Surrogate-model predictions

ZrSiO4 [I4_1/amd], complex formed by sodium on the silicon site and the oxygen vacancy (Na_Si–V_O) by ML-estimated hybrid DFT (HSE06) (remark: shallow levels aren't counted) → transition level ε(2+/1+) measured from the VBM 0.76 eV
B4 ZnO, complex formed by sodium on the zinc site and silicon on the oxygen site (Na_Zn–Si_O) by ML-estimated hybrid DFT (HSE06) (remark: shallow levels aren't counted) → transition level ε(5+/3+) measured from the VBM 0.83 eV